At the ML-r2SCAN+D3 level, amorphous Ga55Te45 (remark: a learned potential made the glass) shows a predicted gap without tail states of 1.44 eV.
At the ML-r²SCAN level, a-Si19.2La17O63.8 (remark: a learned potential made the glass) shows a predicted gap with tail states of 4.55 eV.
At the ML-HSE06 level, amorphous Al56Mg29Si15 oxide (remark: a learned potential made the glass) shows a predicted gap with tail states of 5.09 eV.
At the ML-r2SCAN+D3 level, a-GeSiS (atomic ratio Ge:Si:S = 19:12:69) (remark: a learned potential made the glass) shows a predicted gap without tail states of 2.52 eV.
At the ML-HSE06 level, a-La–Si–Al–O–N (20.1 at.% La, 16.1 at.% Si, 4 at.% Al, 43.1 at.% O and 16.8 at.% N) (remark: a learned potential made the glass) shows a predicted gap with tail states of 4.14 eV.
According to ML-HSE06, a-Ge27Y4.5La3.1O65.4 (remark: a learned potential made the glass) has a predicted gap with tail states of 4.77 eV.
At the ML-r2SCAN+D3 level, a-AsTeS (atomic ratio As:Te:S = 33:16:51) (remark: a learned potential made the glass) shows a predicted gap without tail states of 1.60 eV.
According to ML-HSE06, amorphous Ta42La31Se27 oxynitride with 16% N (remark: a learned potential made the glass) has a predicted gap with tail states of 3.86 eV.
At the ML-r2SCAN+D3 level, a-GeAsSe (atomic ratio Ge:As:Se = 39:12:49) (remark: a learned potential made the glass) shows a predicted gap without tail states of 1.46 eV.
At the ML-r²SCAN level, a-Ge–O–N (35.2 at.% Ge, 53.8 at.% O and 11 at.% N) (remark: a learned potential made the glass) shows a predicted gap with tail states of 2.80 eV.
According to ML-HSE06, amorphous Al43Si39Y18 oxide (remark: a learned potential made the glass) has a predicted gap with tail states of 5.64 eV.
At the ML-HSE06 level, amorphous Si53Al37Ta10 oxide (remark: a learned potential made the glass) shows a predicted gap with tail states of 5.27 eV.
At the ML-r2SCAN+D3 level, a-GeSiAsSe (atomic ratio Ge:Si:As:Se = 11:7:19:63) (remark: a learned potential made the glass) shows a predicted gap without tail states of 1.85 eV.
According to ML-HSE06, amorphous As9Si2Te82S7 (remark: a learned potential made the glass) has a predicted gap without tail states of 1.23 eV.
According to ML-HSE06, a-Al–Si–Sr–O–N (17.5 at.% Al, 13.1 at.% Si, 9.2 at.% Sr, 57.2 at.% O and 3 at.% N) (remark: a learned potential made the glass) has a predicted gap with tail states of 4.75 eV.
At the ML-HSE06 level, a-GeAsTeS (atomic ratio Ge:As:Te:S = 19:8:32:41) (remark: a learned potential made the glass) shows a predicted gap without tail states of 1.95 eV.